1. ZnRh2O4 (space group No. 148): ML-evGW0 estimated band-gap energy 2.59 eV
2. Hf4Co3Ru (space group No. 139): ML-r²SCAN estimated band-gap energy 0.00 eV
3. TlCu4Te3 (space group No. 123), (211) face: ML-r²SCAN surface energy 0.21 J/m2
4. Si-Ta-La-O-N glass (cation ratio Si:Ta:La = 59:35:6, N/(N+O) = 0.36): ML-HSE (remark: a learned potential made the glass) estimated bandgap with tail states 3.40 eV
5. SrNiF6(11-20) grown on Li2O(111): ML-r2SCAN+rVV10 with HSE06 band edges VBO (film − the substrate) -2.41 eV
6. TaCr (space group No. 227), Cr and Ta on each other's sites, charge: 0: ML-r²SCAN close anti-site pair energy 0.61 eV
7. SrGeP2 (space group No. 2): ML-r²SCAN E_f -0.68 eV atom⁻¹
8. Bi2SiSe5 (space group P-1): ML-r2SCAN+rVV10 isotope-pure κph at T = 300 K, averaged over directions (BTE, r2SCAN) 0.61 W/(m K)
9. Ti5Si3N (space group No. 193), (10-10) face: ML-r²SCAN work function φ 4.59 eV
10. amorphous Al2O3/IrLu interface, interfacial oxygen 4.5 nm⁻²: ML-r²SCAN (remark: a learned potential made the glass; this method failed a lab check) EWF 3.88 eV
11. CeThO4 (space group R-3m), (01-12) surface: ML-r2SCAN+rVV10 ionisation energy 6.33 eV
12. NiP3 on Si(001), with segregated Y: ML-r2SCAN with HSE06 band edges (remark: this method failed a lab check) Schottky barrier height for electrons 0.10 eV
13. amorphous Sb82Sr12Al6 oxide: ML-HSE (remark: a learned potential made the glass) estimated bandgap with tail states 3.60 eV
14. chalcopyrite CdSnSb2: ML-r2SCAN+rVV10 CBM effective mass 0.050 m_0
15. Ta6AlSn2Ir5 (space group No. 69): ML-r²SCAN estimated band-gap energy 0.00 eV
16. Zn3Zr2O7 (space group No. 4): an ML model of an optimally tuned hybrid with spin-orbit coupling estimated band-gap energy 5.29 eV
17. AgMg2GaTe4 (space group No. 121), Ni_Mg, growth conditions most conducive to defect formation: ML-r2SCAN+rVV10 with HSE06 band edges (remark: further charges may be stable) defect formation energy E^f for a mid-gap Fermi level 0.76 eV
18. Cd3Si on amorphous ZrO2: ML-r²SCAN (remark: a learned potential made the glass; this method failed a lab check) EWF 3.95 eV
19. amorphous SiO2/Al3Fe interface: ML-r²SCAN (remark: a learned potential made the glass) ideal work of separation with unrelaxed surfaces 0.64 J/m2
20. lanthanum zirconium oxide glass (Zr/(La+Zr) = 0.12): ML-r²SCAN (remark: a learned potential made the glass) static relative permittivity 26.7
21. Al-ended Ti2AlN(0001)/W(110) interface: ML-r2SCAN+rVV10 (remark: this method failed a lab check) work of separation 4.56 J/m2
22. Zn3Ga7B12 (space group No. 187): ML-r²SCAN shear elastic modulus 58 GPa
23. CoSi (space group Pm-3m), neutral Si vacancy, Si-rich: ML-r²SCAN defect formation enthalpy ΔHf -0.70 eV
24. 1L-MoS2 contacted by Td-WTe2: ML-r2SCAN+rVV10 with HSE06 band edges (remark: this method failed a lab check) Schottky barrier height for electrons 0.52 eV